Estimated by a model fitted to DFT

ML-r²SCAN+rVV10 predicts that the NaCl-type thorium monophosphide (100)/tetragonal Zr5Te4(110) interface has a work of separation W_sep of 1.09 J/m^2.